Surrogate-model predictions

Compound	Space group	Case	Method	Remark	Result
2H-WS2	P63/mmc	Ge on W's site next to K on W's site	ML-HSE06 hybrid DFT	shallow levels aren't counted	double acceptor level (−/2−) below E_c 0.55 eV
4H-SiC	P63mc	P on C's site next to Ta on Si's site	ML-estimated HSE06 hybrid DFT	shallow levels aren't counted	donor level (+/0) below E_c 0.81 eV